# Approximate values from a learned model for possibly hypothetical materials

## triclinic Ba2P2O7 (space group P-1), vacancy-mediated Ba self-diffusion, ion charge: 2, path: the easiest
ML-r2SCAN on a learned potential's paths results
migration barrier: 1.45 eV

## hexagonal TiPt2Al3 (space group P6/mmm), vacancy-mediated Al self-diffusion, path: the easiest
ML-r2SCAN on a learned potential's paths results
migration barrier: 0.74 eV

## RbHgF3 (space group Pm-3m), F migration by the interstitial mechanism, charge: -1, path: the easiest
ML-r2SCAN on a learned potential's paths results
migration barrier: 0.13 eV

## cubic SrSe (space group F-43m), vacancy-mediated Sr self-diffusion, ion charge: 2, path: the easiest
ML-r2SCAN+rVV10 on a learned potential's paths results
migration barrier: 0.65 eV

## rhombohedral ZnPbO3 (space group R-3m), vacancy-mediated O self-diffusion, path: the easiest
ML-r2SCAN on a learned potential's paths results
migration barrier: 0.76 eV

## cubic Pr2Mn2O7 (space group Fd-3m), O_i diffusion, path: the easiest
ML-HSE06 on a learned potential's paths results
migration barrier: 1.18 eV

## SrTa(PO4)2 (space group C2/m), Sr migration by the vacancy mechanism, charge: 2, path: the easiest
ML-HSE06 on a learned potential's paths results
migration barrier: 1.82 eV

## trigonal MgAgB (space group P-3m1), vacancy-mediated B self-diffusion, path: the easiest
ML-r2SCAN on a learned potential's paths results
migration barrier: 1.76 eV

## cubic InAl3P4 (space group P-43m), In_i diffusion, ion charge: 3, path: the easiest
ML-r2SCAN on a learned potential's paths results
migration barrier: 1.09 eV

## monoclinic Sr3La(SiN2)2F5 (space group Cm), Sr_i diffusion, ion charge: 2, path: the easiest
ML-r2SCAN on a learned potential's paths results
migration barrier: 0.90 eV

## orthorhombic Li6Tm4Ti3S15 (space group Cmc21), vacancy-mediated Li self-diffusion, ion charge: 1, path: the easiest
ML-HSE06 on a learned potential's paths results
migration barrier: 0.56 eV

## TaSb3O7 (space group P21), Sb migration by the vacancy mechanism, charge: 2, path: the easiest
ML-r2SCAN on a learned potential's paths results
migration barrier: 1.41 eV

## trigonal CrTiTaO6 (space group P312), vacancy-mediated O self-diffusion, ion charge: -2, path: the easiest
ML-r2SCAN on a learned potential's paths results
migration barrier: 1.25 eV

## K8Na2Hf2SiO11 (space group P21/c), Na migration by the vacancy mechanism, charge: 1, path: the easiest
ML-r2SCAN on a learned potential's paths results
migration barrier: 0.93 eV

## M'-HoTaO4, vacancy-mediated Ho self-diffusion, ion charge: -1, path: the easiest
ML-r2SCAN+rVV10 on a learned potential's paths results
migration barrier: 2.67 eV

## orthorhombic Li5AlTe4 (space group Pmmn), Te_i diffusion, path: the easiest
ML-r2SCAN+rVV10 on a learned potential's paths results
migration barrier: 0.39 eV

## orthorhombic BaPbCr2O5 (space group Pnma), vacancy-mediated Ba self-diffusion, ion charge: 2, path: the easiest
ML-r2SCAN on a learned potential's paths results
migration barrier: 2.36 eV

## tetragonal MgF2 (space group P42/mnm), vacancy-mediated F self-diffusion, ion charge: -1, path: the easiest
ML-HSE06 on a learned potential's paths results
migration barrier: 0.53 eV

## tetragonal Mg7CoO8 (space group P4/mmm), vacancy-mediated O self-diffusion, ion charge: -2, path: the easiest
ML-r2SCAN+U on a learned potential's paths results
migration barrier: 2.49 eV

## tetragonal BiGa2S4 (space group P4/nnc), vacancy-mediated S self-diffusion, ion charge: -2, path: the easiest
ML-r2SCAN on a learned potential's paths results
migration barrier: 1.04 eV

## monoclinic BiSbTe3 (space group P2/m), Te_i diffusion, path: the easiest
ML-r2SCAN+rVV10 on a learned potential's paths results
migration barrier: 0.29 eV

## CaZn6Si2 (space group P4/mmm), Zn migration by the vacancy mechanism, path: the easiest
ML-r2SCAN on a learned potential's paths results
migration barrier: 0.39 eV

## monoclinic Cu3SiO5 (space group Pc), vacancy-mediated O self-diffusion, ion charge: 2, path: the easiest
ML-HSE06 on a learned potential's paths results
migration barrier: 0.74 eV

## trigonal Ba5Ta4O15 (space group P-3c1), vacancy-mediated Ba self-diffusion, ion charge: 2, path: the easiest
ML-r2SCAN on a learned potential's paths results
migration barrier: 0.94 eV

## InAlP2 (space group P-4m2), Al migration by the interstitial mechanism, charge: 3, path: the easiest
ML-r2SCAN on a learned potential's paths results
migration barrier: 1.60 eV

## monoclinic Zn2GaAsO6 (space group C2/c), vacancy-mediated O self-diffusion, ion charge: -2, path: the easiest
ML-HSE06 on a learned potential's paths results
migration barrier: 1.10 eV

## tetragonal Lu2CuO4 (space group P4/ncc), vacancy-mediated Cu self-diffusion, ion charge: 2, path: the easiest
ML-HSE06 on a learned potential's paths results
migration barrier: 1.55 eV

## tetragonal AuPdGe (space group P4/nmm), vacancy-mediated Au self-diffusion, path: the easiest
ML-r2SCAN on a learned potential's paths results
migration barrier: 0.41 eV

## Ta7AlV2Ru14 (space group P4/mnc), Ru migration by the vacancy mechanism, path: the easiest
ML-r2SCAN on a learned potential's paths results
migration barrier: 2.53 eV

## trigonal PrCrSeO6 (space group P-31c), vacancy-mediated Pr self-diffusion, ion charge: 3, path: the easiest
ML-HSE06 on a learned potential's paths results
migration barrier: 3.27 eV

## monoclinic PtHf6Mo11O48 (space group Cm), Pt_i diffusion, ion charge: 2, path: the easiest
ML-r2SCAN+rVV10 on a learned potential's paths results
migration barrier: 1.31 eV

## tetragonal Sr2IrAg3Pt4 (space group P-4m2), vacancy-mediated Sr self-diffusion, path: the easiest
ML-r2SCAN on a learned potential's paths results
migration barrier: 1.92 eV